Estimates, from a fitted model

For each compound: ML-estimated energy of formation [eV/atom]; ML-estimated average atomic volume [Å³]; ML-estimated Debye characteristic temperature [K]
HgBrF | -1.07 21.5 136
HfFe intermetallic | -0.29 15.66 365
SnAs2S4 | -0.28 24.1 203
CoBr3 | -0.59 26.4 147
Rb3Se2 | -1.18 37.2 147
F6STl2 | -1.77 17.87 131
sodium zinc nitride NaZnN | -0.23 12.94 461
Pd2Ga9 intermetallic (P21/c) | -0.30 17.24 301
IrLa intermetallic (P4/mmm) | -0.64 23.3 168
Mg2SeO3 (P21/c) | -2.23 11.99 530
SnHg3Se2Cl6 | -0.79 28.0 130
platinum germanide Pt25Ge9 | -0.39 14.89 234
H4LiY (P21/c) | -0.58 9.51 577
HfAu intermetallic (Cmcm) | -0.59 19.11 241
Dy2Mg intermetallic | -0.08 28.7 198
scandium germanide Sc2Ge | -0.88 20.4 420